Formula & Symmetry & Theory & Drude plasma frequency [eV] \\
\hline
BaMg5Si3 & Cmcm & ML-r²SCAN & 0.73 \\
Ba2CaAg3Nb4 & P-4m2 & ML-r²SCAN & 2.59 \\
Ca3Al2 & P4_2/mnm & ML-r²SCAN & 2.22 \\
LaLiP & P-6m2 & ML-r²SCAN & 2.79 \\
Co8Bi21Pd6 & R-3m & ML-r²SCAN & 2.63 \\
Fe3Ge & P4/mmm & ML-r²SCAN & 5.56 \\
La7Ti29VPd14 & P4_2/mnm & ML-r²SCAN & 1.79 \\
Y2Ta4AuGe3 & P-4m2 & ML-r²SCAN & 3.00 \\
KBa7Mg12Sn16 & Immm & ML-r²SCAN & 1.86 \\
SrSc4Mg5 & P4/mmm & ML-r²SCAN & 3.04 \\
Sc3Pd4Sn2Si2 & Immm & ML-r²SCAN & 2.84 \\
BaMg27Zn4Ga2Fe2 & Cm & ML-r²SCAN & 2.74 \\
LaNiCu2 & Pmma & ML-r²SCAN & 3.78 \\
VPd5As & P4/mmm & ML-r²SCAN & 2.72 \\
Sn6Bi & R-3 & ML-r²SCAN & 6.97 \\
Ta2NbTe4Se2 & P3m1 & ML-r2SCAN+rVV10 & 1.62 \\